Estimated by a model fitted to DFT

With ML-estimated r2SCAN+rVV10, we obtain for the hexagonal Ti₅Si₃(101̄0)/cubic TiTc(110) interface a work of separation of 5.2 J/m².